Machine-learning estimates, not calculations

estimated r2SCAN+rVV10 gives PdCoO2(0001) (R-3m) grown on CsICl2(12-32) (R-3m) (remark: this method failed a lab check: work of separation) a W_sep of 1.7 J m⁻².
estimated r2SCAN+rVV10 predicts that Cmcm YSi(010) on P21/m PbTi3O7(001) (remark: this method failed a lab check: work of separation) has a W_sep of 2.1 J m⁻².